# Values estimated by a neural network for real and hypothetical materials (not simulated directly)

| crystal | space group | theory | bulk modulus [GPa] |
|---|---|---|---|
| Y3S2 | R-3m, no. 166 | ML-r2SCAN | 75 |